Estimates, from a fitted model

For each compound: ML-estimated high-frequency dielectric constant; ML-estimated ΔH_f [eV/atom]; ML-estimated relative permittivity; ML-estimated thermal conductivity [W/(m K)]; ML-estimated forbidden gap [electron-volts]
GeF, 4.8 -1.49 13.9 4.19 2.40
RbAlSe₂, 3.9 -1.37 7.4 1.19 3.53
BaMg₀.₂Ni₀.₈F₄, 2.2 -3.38 9.6 2.12 5.23
Li₂GeO₁.₅S₁.₅, 3.6 -1.67 7.5 3.94 4.32
MoS₀.₅₃Se₁.₄₇, 13 -0.83 13.5 24.3 1.64
Pb₁.₈₃Mg₀.₁₅Nb₁.₈₅O₆.₃₉, 5.7 -2.32 84 1.15 3.43
pyrochlore Tm₂Ru₂O₇, 6.7 -2.53 17.3 3.54 0.65
Al₃Cl₇, 2.9 -1.62 5.1 1.86 5.53
Na₂Ni₃O₄, 4.0 -1.43 10.4 7.9 2.39
S₃FeTeAs₂, 11 -0.25 21.2 1.53 1.09
AuI₃, 11 -0.06 8.3 0.71 1.00
RbCo(MoO₄)₂, 3.6 -1.93 7.5 2.22 2.17
CsPdF3, 3.3 -2.21 6.9 2.72 2.75
Al₀.₄₁Sn₀.₀₀₁₂In₀.₀₂₈₈Ga₀.₅₆N, 4.7 -1.07 9.8 19.4 4.07
NaCa4(BN2)3, 3.9 -1.24 14.0 4.04 3.49
RuSb₃, 24 -0.23 34.0 4.72 0.17
AlIn5S9, 6.1 -0.86 14.2 1.26 2.30
Mo₂SO₇, 4.0 -1.70 9.9 2.97 2.91
Sr2Mg2Fe12O22, 4.8 -2.04 16.2 4.84 1.98
BaSe₂O₇, 2.9 -1.44 8.5 1.56 4.72
Cc InGaTe₃, 9 -0.49 14.0 0.99 1.08
Sb₁.₆₅MnTe₄Bi₀.₃₅, 30 -0.25 88 1.08 0.17
Ge₂Sb₂S₄Se, 11 -0.33 44.4 0.85 1.51
SrYGaO₄, 3.7 -3.19 14.6 3.12 5.01